Formula & Space group & Method & Result \\
\hline
1L-SnS2 in contact with Cd(10-10) & - & ML-r2SCAN+rVV10 & work of separation without relaxation 0.5 J m⁻² \\
Nd2Fe2O3S2 & I4/mmm & ML-r2SCAN meta-GGA & shear modulus G 49 GPa \\